Estimates, from a fitted model

For each compound: ML-estimated lattice constant a [Å]; ML-estimated highest phonon frequency [THz]; ML-estimated Debye characteristic temperature [K]; ML-estimated formation enthalpy [eV/atom]
Mn₂CoTaO₆ (R3c, No. 161) 5.359, 23.1, 447, -2.28
Ba₂Zr₆CCl₁₇ (I4/m, No. 87) 10.34, 14.9, 222, -2.19
Ni(SiRh)₂ (P4/mbm, No. 127) 5.742, 13.4, 393, -0.71
YbMg₂Bi₁.₈₄Al₀.₁₆ (P3̄m1, No. 164) 4.852, 7.90, 197, -0.59
HoHBr (R-3m) 3.816, 27.3, 225, -1.42
ScCoAl5 (P4/mmm) 4.222, 11.5, 601, -0.48
TaSe₁.₁₄S₀.₈₆ (P6₃/mmc, No. 194) 3.336, 11.2, 207, -1.04
Nd0.8Eu0.2Co2B2 (I4/mmm) 3.710, 19.1, 443, -0.46
Mg₀.₉₈Sc₀.₀₂Pd₁.₂₅Sb (F4̄3m, No. 216) 7.16, 7.35, 274, -0.68
CuBr₂O₆ (Pa3̄, No. 205) 7.49, 28.0, 247, -0.17
ZrHgN₂ (R3̄m, No. 166) 3.253, 22.0, 288, -0.78
Cs₃Mg₂Br₇ (I4/mmm, No. 139) 5.567, 8.15, 148, -2.01
Yb₅Pt₂ (P6₃/mmc, No. 194) 8.65, 4.22, 148, -0.77
Ho₂Pt₂O₇ (Fd3̄m, No. 227) 9.94, 20.8, 405, -2.24
SrGa₀.₁Co₂Sn₀.₉ (Fm3̄m, No. 225) 6.38, 8.09, 260, -0.24
In0.784Al1.176Ni3.1Se1.18S0.72 (R-3m) 4.997, 12.2, 285, -0.56
ErAl₃Cl₁₂ (P3₁12, No. 151) 10.12, 14.8, 168, -2.01
Ca3MnAg12S2O17 (P-62c) 8.46, 26.3, 247, -1.27
NdInNi (P6̄2m, No. 189) 7.53, 5.84, 229, -0.51
CaTi₄FeO₁₀ (P4/ncc, No. 130) 7.08, 24.6, 579, -3.10
K₄CdNi₃F₁₂ (R3̄m, No. 166) 4.788, 15.7, 399, -2.62
Lu1.3Er0.7O3 (Ia-3) 10.91, 18.9, 381, -3.89
Cs₂MnSi₂Se₆ (I4/mcm, No. 140) 10.61, 14.9, 150, -1.02
B₄.₂Ga₁.₈P (R3̄m, No. 166) 6.38, 27.4, 763, -0.25
LuFe4B (P6/mmm) 5.618, 15.5, 410, -0.25
PrCo₂B₂Nb (I4/mmm, No. 139) 4.295, 18.5, 422, -0.46
Cu₂ZnSn₀.₈₉Ge₀.₁₁Se₄ (I4̄, No. 82) 5.689, 7.25, 249, -0.49
NdAs₂Pt₃ (P6/mmm, No. 191) 5.694, 7.01, 226, -0.83
Mn₀.₃₆Fe₀.₆₄Al₂O₄ (Fd3̄m, No. 227) 8.48, 24.1, 707, -2.99
PrCdO2 (P4/mmm) 3.875, 13.4, 306, -2.57
LiCo2Pb (Fm-3m) 6.053, 12.2, 306, 0.05
Be₂TlClO₃F₂ (R32, No. 155) 6.232, 36.0, 265, -2.03